Neural-network predictions for possibly hypothetical materials (not simulated directly):

Ni11S24 (P2/m) | ML-vdW-DF-cx | E_form -0.37 eV atom⁻¹
Si15H13IN2S (P-1) | ML-HSE06 | estimated VBM–CBM gap 2.63 eV
Ni in Mo at 450 K | ML-r2SCAN | ΔG_seg at grain boundaries -1.24 eV
monolayer InSe on NiSi2(110) | ML-r2SCAN+rVV10 with HSE06 band edges (remark: this method failed a lab check) | Schottky barrier Φn 0.52 eV
amorphous SiO2–HfO2 dielectric stack incorporating a layer of Zr–Ag–O with cation fractions of 75% Zr and 25% Ag | ML-r2SCAN (remark: a learned potential made the glass; this method failed a lab check; the HfO2 is largely crystalline) | ΔVT -0.425 V
C4H12N4O7Zn (P-1) | ML-r2SCAN+rVV10 | bulk modulus K 23.7 GPa
Mg5IrCo5Zn (Imm2), (001) surface | ML-r2SCAN | OOH adsorption energy (r2SCAN) 2.02 eV
monolayer SnO on VTe2 | ML-r2SCAN+rVV10 | unrelaxed separation energy per unit area 0.23 J m-2
Al0.0625Ga0.9375As/Al0.0625Ga0.9375As0.8125P0.1875 on GaAs(001) | ML-HSE06 + spin-orbit coupling (remark: this method failed a lab check) | ΔEv (Al0.0625Ga0.9375As relative to Al0.0625Ga0.9375As0.8125P0.1875) 0.06 eV
Ca0.5Pb0.5Zr0.5Hf0.5O3/SrSnO3 heterojunction on a (001) Sr0.5Pb0.5HfO3 substrate | an ML model of a dielectric-dependent hybrid + spin-orbit coupling (remark: this method failed a lab check) | ΔEv (Ca0.5Pb0.5Zr0.5Hf0.5O3 relative to SrSnO3) 1.58 eV
a-HfO2–HfIn interface, interfacial oxygen 7 nm⁻² | ML-r2SCAN (remark: a learned potential made the glass; this method failed a lab check) | effective work function 3.87 eV
Rb3Ag3Sb2 (R-3m) | ML-HSE06 | estimated VBM–CBM gap 1.81 eV